These calculated values have been blurred a little, so none is exact

formula, system, method, 3D migration barrier [eV]
zinc telluride (ZnTe), "helium interstitial migration, q=0", approximate r2SCAN meta-GGA, 0.73